Properties predicted by machine learning for real and hypothetical materials (not simulated directly):

At the ML-r2SCAN level, rhombohedral CeSr4O6 (R-3c, #167) shows a static dielectric constant ε_0 of 19.
At the ML-r2SCAN and r2SCAN+rVV10 level, monoclinic Na2AsH32C24N7 (C2/c, #15) shows a static dielectric constant ε_0 of 3.7.
At the ML-r2SCAN level, rhombohedral BiAlO3 (R3m, #160) shows a static dielectric constant ε_0 of 36.
At the ML-r2SCAN and r2SCAN+rVV10 level, tetragonal InBa3S4Cl (I4/mcm, #140) shows a static dielectric constant ε_0 of 17.
According to ML-r2SCAN+rVV10, Ti9Cd2Ni4O24 (Amm2) has a static dielectric constant ε_0 of 39.
According to ML-r2SCAN, monoclinic Al3LaO6 (C2, #5) has a static dielectric constant ε_0 of 12.
According to ML-r2SCAN and r2SCAN+rVV10, SiAs4S8 (I-4) has a static dielectric constant ε_0 of 10.
According to ML-r2SCAN+rVV10 and HSE06, monoclinic europium diiodide has a static dielectric constant ε_0 of 8.
At the ML-r2SCAN level, monoclinic VInCu2Se2S2 (C2, #5) shows a static dielectric constant ε_0 of 13.
At the ML-HSE06 level, Li3Ba2NbAs4 (C2/c) shows a static dielectric constant ε_0 of 16.
At the ML-r2SCAN+U and HSE06 level, Ni31FeO32 (Pm-3m) shows a static dielectric constant ε_0 of 11.
According to ML-r2SCAN, with HSE06's ε∞, monoclinic MoLa2O6 (C2/c, #15) has a static dielectric constant ε_0 of 18.